According to ML-HSE06 + spin-orbit coupling, the interface of GaAs with Si, strained to GaAs (001) (remark: this method failed a lab check) has a conduction band offset of Si with respect to GaAs of -0.62 eV.
At the ML-r2SCAN+rVV10 with HSE06 band edges level, monolayer PbI2 on AuAl2(111) (remark: this method failed a lab check) shows an n-type Schottky barrier height of -0.15 eV.
At the ML-r²SCAN level, crystalline Zn3VN4 on amorphous Al2O3 (remark: a learned potential made the glass; this method failed a lab check) shows an effective work function of the metal on the dielectric of 4.18 eV.
According to ML-HSE, KSbTeO6 (No. 188) has a ΔHf of -1.35 eV/atom.
At the ML-r2SCAN, quasi-harmonic to first order level, Tl4ZnI6O19 (No. 1) shows a mean linear thermal expansion coefficient at 300 K from r2SCAN of 17.8 ×10⁻⁶ K⁻¹.
At the ML-HSE level, ordered Cd0.25Zn0.75S (No. 8) shows an estimated energy gap of 2.87 eV.
At the ML-HSE level, the (111) surface of BaSnSi2O6 (Cm) (from the bulk band edges) shows a VBM depth below vacuum of 6.28 eV.
According to ML-HSE, the (001) surface of Mg2MoO5 (Cmcm) (from the bulk band edges) has a VBM depth below vacuum of 8.32 eV.